ML-r²SCAN+rVV10 predicts that C12H13N3 in P-1 has a hole mass of 7.5 m_e.
ML-r²SCAN+rVV10 gives Ca4AsSbTe in Cmcm a hole mass of 0.53 m_e.
ML-r2SCAN meta-GGA gives K3AmF8 in I4/mmm a hole mass of 14.9 m_e.
ML-r²SCAN+rVV10 gives Li2RbAs in P3m1 a hole mass of 1.04 m_e.
ML-r²SCAN+rVV10 predicts that Tl3GdI6 in C2 has a hole mass of 0.93 m_e.
ML-r2SCAN meta-GGA predicts that InBO2 in P4_1 has a hole mass of 1.34 m_e.
ML-r2SCAN meta-GGA predicts that Gd6WO12 in R-3 has a hole mass of 5.1 m_e.
ML-r²SCAN+rVV10 gives C9H13N5O3 in P-1 a hole mass of 8.9 m_e.
ML-r²SCAN+U gives Cs2TlMnO4 in P2/m a hole mass of 2.47 m_e.
ML-r²SCAN+rVV10 gives BaSrSnSe4 in Ama2 a hole mass of 1.24 m_e.
ML-r2SCAN meta-GGA predicts that Na2TlSbF6 in R3 has a hole mass of 5.0 m_e.
ML-r²SCAN+rVV10 gives RbBiGeSe4 in P21/c a hole mass of 1.45 m_e.
ML-r²SCAN+rVV10 gives HgP4F12 in P2_1 a hole mass of 3.7 m_e.
ML-r2SCAN meta-GGA gives Al31NbO48 in R3 a hole mass of 24.7 m_e.
ML-r2SCAN meta-GGA predicts that ordered BaZr0.2Ti0.8O3 in R-3m has a hole mass of 2.47 m_e.
ML-r²SCAN+rVV10 gives TlInCl2 in Amm2 a hole mass of 0.45 m_e.